At the ML-DFT-r2SCAN level, Fe₃Ni₂Pt₉Rh₃ in Pmmm, No. 47 shows an Im ε_inter at ħω = 0.75 eV of 75.